Estimated by a model fitted to DFT

cubic DyH2(111)/cubic SnF3(100) interface by ML-r²SCAN+rVV10 (remark: this method failed a lab check: work of separation) => work of separation 2.28 J/m²